Output of a DFT surrogate for possibly hypothetical materials:

| Formula | Space group | Case | Theory | Result |
|---|---|---|---|---|
| Au2Li2TiS4 | I-42m | at 300 kelvin | ML-r²SCAN | isotopically pure lattice thermal conductivity 0.79 W/(m·K) |
| Ra2TlBiI2O12 | P312 | at 300 kelvin | ML-r²SCAN | isotopically pure lattice thermal conductivity 1.98 W/(m·K) |
| Al8BiAs7 | F-43m | temperature: 300 | ML-r²SCAN+rVV10 | mean κ_lat at room temperature with no phonon–isotope scattering (r2SCAN phonon BTE) 42 W/(m·K) |
| CaS2O5 | Immm | at 300 K | ML-r²SCAN | isotopically pure lattice thermal conductivity 2.82 W/(m·K) |
| K2Li2InSbO6 | I4/mmm | - | ML-r²SCAN | mean κ_lat at room temperature with no phonon–isotope scattering (r2SCAN phonon BTE) 5.1 W/(m·K) |
| CaTm2O4 | Cmcm | temperature: 300 | ML-r²SCAN | mean κ_lat at room temperature with no phonon–isotope scattering (r2SCAN phonon BTE) 7.2 W/(m·K) |
| CaCoSnO4 | Imma | at 300 kelvin | ML-r²SCAN+U | isotopically pure lattice thermal conductivity 8.5 W/(m·K) |
| Ca3SnSe4 | P4/mmm | - | ML-r²SCAN | mean κ_lat at room temperature with no phonon–isotope scattering (r2SCAN phonon BTE) 3.7 W/(m·K) |